# Machine-learning estimates for possibly hypothetical materials (not simulated directly)

## Mg4RuRhSeSO12 (space group R3)
ML-DFT (r2SCAN) results
Pugh's ratio B/G: 2.04

## Si2Ir3PdGe4 (space group P-4m2)
ML-DFT (r2SCAN) results
Pugh's ratio B/G: 3.90

## AgTiSnTe4 (space group Imma)
ML-DFT (r2SCAN) results
Pugh's ratio B/G: 3.17

## NbTeS (space group C2/m)
ML-r2SCAN+rVV10 results
Pugh's ratio B/G: 1.69

## C4H10Cu2Br2N2 (space group C2/c)
ML-r2SCAN+rVV10 results
Pugh's ratio B/G: 2.35

## Y6In2N (space group I4/mmm)
ML-DFT (r2SCAN) results
Pugh's ratio B/G: 1.63

## HLiSe (space group Pnma)
ML-DFT (r2SCAN) results
Pugh's ratio B/G: 2.03

## NaLiNbSbW2O12 (space group Pbcn)
ML-DFT (r2SCAN) results
Pugh's ratio B/G: 1.61

## In2Au2Sn (space group P4_2/mnm)
ML-DFT (r2SCAN) results
Pugh's ratio B/G: 4.22

## Ca4Ga8Ir3Ru (space group P-42m)
ML-DFT (r2SCAN) results
Pugh's ratio B/G: 2.39

## MgNiZnGa2 (space group I-4m2)
ML-DFT (r2SCAN) results
Pugh's ratio B/G: 3.66

## KAg3S2 (space group C2/m)
ML-DFT (r2SCAN) results
Pugh's ratio B/G: 2.95

## Gd2Ga2I (space group P6_3/mmc)
ML-DFT (r2SCAN) results
Pugh's ratio B/G: 1.43

## LaCd2Ga2 (space group I4/mmm)
ML-DFT (r2SCAN) results
Pugh's ratio B/G: 1.63

## YAu2 (space group Fd-3m)
ML-DFT (r2SCAN) results
Pugh's ratio B/G: 3.14

## Hf2Ti3NbN6 (space group C2/m)
ML-DFT (r2SCAN) results
Pugh's ratio B/G: 1.65

## Y2Hf4TaMnNb3B4 (space group Immm)
ML-DFT (r2SCAN) results
Pugh's ratio B/G: 1.78

## Ba5Si3 (space group P4/ncc)
ML-DFT (r2SCAN) results
Pugh's ratio B/G: 1.77

## Ag3YTe3 (space group R-3)
ML-r2SCAN+rVV10 results
Pugh's ratio B/G: 2.57

## Au2InTe3 (space group Cc)
ML-r2SCAN+rVV10 results
Pugh's ratio B/G: 4.70

## Ac3Bi5Sb2O15 (space group P1)
ML-DFT (r2SCAN) results
Pugh's ratio B/G: 2.03

## SrPd2Zn2 (space group I4/mmm)
ML-DFT (r2SCAN) results
Pugh's ratio B/G: 3.12

## Bi7Co3O18 (space group C2/m)
ML-DFT (r2SCAN) results
Pugh's ratio B/G: 2.12

## Cs5Rb3Br8 (space group R-3m)
ML-r2SCAN+rVV10 results
Pugh's ratio B/G: 2.13